Task: estimate the ML-r²SCAN result for cubic Ti2Os3Si2 [Fm-3m, #225].
Answer: modulus of rigidity (G) 119 GPa

Task: estimate the ML-r²SCAN result for orthorhombic Ga4InSe6 [Cmcm, #63].
Answer: modulus of rigidity (G) 13 GPa

Q: What does ML-r2SCAN+rVV10 give for amorphous In0.19B0.15Te0.46S0.2 (remark: a learned potential made the glass)?
A: The energy of formation is -0.3 eV per atom.

Task: estimate the ML-r²SCAN result for the (011) surface of monoclinic Sr3HfTi2V6O24 [P2_1/m, #11].
Answer: surface energy 0.7 J m-2

Q: What does ML-r2SCAN+rVV10 give for Cmcm YSi(010) on Pa-3 MgSe2(100) (remark: this method failed a lab check)?
A: The work of separation is 2.2 J m-2.

Task: estimate the ML-r²SCAN result for orthorhombic Y4MgAl [Cmc2_1, #36].
Answer: ω_p 1.8 eV

Task: estimate the ML-r²SCAN result for orthorhombic La8Ag4Bi4Se5S15 [Pnma, #62] (at T = 300 K).
Answer: k_L (no isotope scattering) 0.8 W m-1 K-1

Task: estimate the ML model of the study of a defect (r2SCAN, against HSE06's band edges) result for a vanadium substitutional on Ga in monoclinic Ga3AlN4 [Pm, #6] (remark: further charges may be stable).
Answer: formation energy of the defect with the Fermi level at mid-gap, under growth conditions that favour it 1.1 eV

Task: estimate the ML model of the study of adsorption in HSE06+D4 (starting from r2SCAN+rVV10's structures) result for the (110) surface of cubic Ni2TiGa [Fm-3m, #225].
Answer: sulfur adsorption energy E_ads at the HSE06-D4 level -3.1 eV

Q: What does an ML model of a learned potential give for amorphous GaGeTiOxNy (Ga:Ge:Ti = 55:37:8, O:N = 73:27)?
A: The dens. is 4.2 g/cm^3.

Task: estimate the ML-r²SCAN result for the (130) surface of tetragonal Zr3Pd [I-4, #82].
Answer: WF 3.6 eV

Q: What does ML-r2SCAN+rVV10 give for amorphous Ta0.84In0.16O2.34 (remark: a learned potential made the glass)?
A: The energy of formation is -2.9 eV per atom.

Task: estimate the ML-r²SCAN result for triclinic Li2CdSiTe2S2 [P-1, #2].
Answer: hole eff. mass 0.9 m_e

Task: estimate the ML-r²SCAN result for AlMo3O6 [P-1] (at 300 K).
Answer: k_L (no isotope scattering) 20 W m-1 K-1

Task: estimate the ML-DFT-LDA result for hexagonal Ti6BTe2 [P-62m, #189].
Answer: bulk modulus B_0 145 GPa

Task: estimate the ML-r²SCAN result for crystalline Sn on amorphous ZrO2 (remark: a learned potential made the glass).
Answer: unrelaxed work of separation 0.5 J m-2